Estimates, from a fitted model

For each compound: ML-estimated volume per atom [Å³]; ML-estimated melting point [K]; ML-estimated Debye temperature [kelvin]; ML-estimated bulk modulus [GPa]
Ba3As4Br6N4 = 26.2, 859, 175, 26.2
K2GaH2OF5 = 13.01, 737, 307, 29.3
K3Nd14S6O36 = 14.47, 1774, 374, 96
CaBaGeRh = 27.5, 1242, 191, 40.8
N2MnOs = 10.36, 1745, 410, 219
GdSi5Ni = 16.49, 1476, 465, 109
Ba0.4Mg0.6Sb2Se4 = 27.7, 945, 187, 30.1
CuH4C6Ge2Br2 = 15.68, 569, 207, 14.0